# Values estimated by a neural network for known or invented materials (not simulated directly)

Q: What does ML-r²SCAN give for SiGe2S6 (P2_1/m, #11) (remark: without LO-TO splitting)?
A: The highest zone-center phonon is 574 cm-1.

Q: What does ML-r2SCAN+rVV10 give for LaAuTe2 (P-42_1m, #113) (remark: without LO-TO splitting)?
A: The highest zone-center phonon is 152 cm-1.

Q: What does ML-r²SCAN give for potassium hexahydridoplatinate (K2PtH6) (Fm-3m, #225) (remark: without LO-TO splitting)?
A: The highest zone-center phonon is 2135 cm-1.

Task: estimate the ML-r²SCAN result for BaSi(BO3)2 (R-3, #148) (remark: without LO-TO splitting).
Answer: highest zone-center phonon 1285 cm-1

Q: What does ML-r²SCAN give for La7Ag3 (P6_3mc, #186) (remark: without LO-TO splitting)?
A: The highest zone-center phonon is 123 cm-1.

Task: estimate the ML-r2SCAN+U result for ZrGaO4 (Cmmm, #65) (remark: without LO-TO splitting).
Answer: highest zone-center phonon 776 cm-1

Q: What does ML-r²SCAN give for WFeB (P-62m, #189) (remark: without LO-TO splitting)?
A: The highest zone-center phonon is 611 cm-1.

Q: What does ML-r²SCAN give for Cu4O(NO4)2 (I4/m, #87) (remark: without LO-TO splitting)?
A: The highest zone-center phonon is 1517 cm-1.

Q: What does ML-HSE give for NaCuGeO3 (R3c, #161) (remark: without LO-TO splitting)?
A: The highest zone-center phonon is 878 cm-1.

Task: estimate the ML-r²SCAN result for V7Hg2SO11 (P2) (remark: without LO-TO splitting).
Answer: highest zone-center phonon 735 cm-1

Task: estimate the ML-r2SCAN+U result for TlNiCl3 (P63/mmc) (remark: without LO-TO splitting).
Answer: highest zone-center phonon 292 cm-1

Task: estimate the ML-r²SCAN result for Na2Tl3VMo4O20 (I-4, #82) (remark: without LO-TO splitting).
Answer: highest zone-center phonon 949 cm-1